# Approximate values from a learned model for known or invented materials

We ran ML-r²SCAN on In7Ag2Ca3 (R-3m) and found that its interband ε2 at 1.25 eV is 30.1.

When neutral V(In) in InScSe2 (R3m) is calculated with ML-r²SCAN, the change in net magnetic moment per vacancy is 0.001 Bohr magnetons.